Ca(111)/Sr-ended SrSnO₃(010) stack by ML-r2SCAN+rVV10 (remark: this method failed a lab check) → separation work 1.34 J/m^2
Pb(111)/BaF₂(111) stack by ML-r2SCAN+rVV10 (remark: this method failed a lab check) → separation work 0.29 J/m^2
TiAl(101) on Sr2TiO4(001) (K2NiF4 structure) by ML-r2SCAN+rVV10 (remark: this method failed a lab check) → separation work 1.36 J/m^2
Be(0001)/B-ended Ta₂B(001) stack by ML-r2SCAN+rVV10 (remark: this method failed a lab check) → separation work 3.85 J/m^2